Approximate values from a learned model for real and hypothetical materials (not first-principles results):

When a SrPd2 (100) contact to ScVO4 (110) is calculated with ML-r2SCAN+rVV10 with HSE06 band edges (remark: this method failed a lab check), the E_F − E_v at the interface is 3.8 eV.
We ran ML-r²SCAN on Zr3Mg2Ir3In [Amm2] and found that its product of electrical resistivity ρ and carrier mean free path λ is 18 ×10⁻¹⁶ Ω m².